README: all listed values are machine-learned estimates of what the stated method would give and should not be cited as calculations or measurements. Some random noise has been added.

For a system consisting of 3C-SiC with a single Ta interstitial sitting right next to one H atom in an interstitial position, the estimated HSE06 neutral-pair binding energy (positive when the pair is more stable than its separate neutral parts) is 1.8 eV.
Applied to an extra Pt atom between lattice sites placed at the WSi2-on-Ge(110) interface (remark: an idealized interface), estimated r2SCAN gives the dopant segregation energy as -3.1 eV.
System: Au(111) on TiO2-ended SrTiO3(001) (cubic perovskite structure) with 2.2 atoms of N per square nanometre trapped beneath the film (remark: not checked against measurements); functional: estimated r2SCAN; relaxed separation work (lower of the values for leaving the impurity on the film or on the substrate): about 0.7 J/m².
Property: neutral binding energy (referenced to the two isolated neutral defects, positive if pairing is favoured); system: Mg at a site normally held by Si and the Sb_C substitutional defect on neighbouring sites in 4H-SiC; estimated HSE06 value: 2.79 eV.
The entry for the nearest-neighbour configuration of Zr at an interstitial site and Li at an interstitial site in Si records the estimated HSE06 pair binding strength (energy by which the neutral pair lies below its separate neutral constituents) as 0.9 eV.
Based on estimated r2SCAN+rVV10, the relaxed work of separation (impurity left on the energetically preferred surface) for Pt(001) in contact with RuO2(100) (rutile structure) across an interface containing H impurities at 6.0e14 cm⁻² (remark: this method has passed no lab check, and failed one on pairs that react) is estimated at 1.66 J/m².
Within the estimated HSE06 approximation, the pair dissociation energy (energy needed to split the neutral pair into isolated neutral defects) for the nearest-neighbour configuration of Te substituting for Se and the La_Zn substitutional defect in zinc-blende ZnSe takes the value 0.3 eV.
Density functional theory with estimated r2SCAN puts the segregation energy (best interface site versus semiconductor bulk, negative values favour pile-up) for a substitutional As atom at the junction of TaGe2 and Si(001) (remark: an idealized interface) at -0.3 eV.
Note that the estimated r2SCAN+rVV10 separation energy per unit area (after relaxation, impurity kept on the side that minimizes the energy) for Ir(111) bonded to GeO2(0001) (quartz structure) with O at 0.77 monolayer coverage in between (remark: this method failed a lab check: a work of adhesion's change between two substrates) is 0.3 J/m².
We report the estimated HSE06 complex binding energy (sum of the two neutral formation energies minus that of the neutral pair) for an interstitial Ru atom adjacent to one F atom in an interstitial position in cubic BN as 4.4 eV.
The interfacial work of separation obtained with estimated r2SCAN for the interface between Ta(110) and Ti5Si3(10-10) (Mn5Si3 structure) containing O at an areal density of 4.0 nm^-2 (remark: not checked against measurements) is 3.1 J/m².
We report the estimated HSE06 total neutral-cluster binding energy for a vacancy decorated with two C and one N on adjacent substitutional sites in germanium as about 2.0 eV.
In the estimated r2SCAN description of an extra Co atom between lattice sites located at the Si(001)/Sn boundary (remark: an idealized interface), the segregation energy (negative when the best interface site is more stable than a site inside the semiconductor) is -1.32 eV.
At the estimated r2SCAN+rVV10 level, the impurity-modified work of separation for Sb(0001) on Sr2TiO4(001) (K2NiF4 structure) with 10.0 atoms of Cr per square nanometre between them (remark: this method failed a lab check: a work of adhesion's change between two substrates) is 0.98 J/m2.
Applied to a complex of one Zr atom in an interstitial position and one Li atom in place of a host B atom at nearest-neighbour separation in bulk hexagonal BN, estimated HSE06 gives the binding energy (drop in energy from two distant neutral defects to one neutral pair) as 7.8 eV.
